Machine-learning estimates, not calculations

Task: estimate the estimated HSE06 result for Ti occupying one Hf site as a nearest neighbour of the W_Zr substitutional defect in HfZrO4 in Pc (an ordered alloy) (remark: shallow levels aren't counted).
Answer: transition level above valence band (+3/+2) 0.31 eV

Q: What does surrogate HSE06 give for P on O's site next to Re on Ga's site in β-Ga2O3?
A: The binding energy of the +6 complex is -1.93 eV.

Q: What does surrogate HSE06 give for Be on Al's site next to Be on Al's site in α-Al2O3?
A: The binding energy evaluated at the conduction band's bottom is -0.5 eV.

Task: estimate the surrogate HSE06 result for La replacing a Zr atom paired with Sn substituting for Si in zircon, ZrSiO4.
Answer: stabilization energy of the pair in La_Zr(-1) + Sn_Si(0) → La_Zr–Sn_Si(-1) 0 eV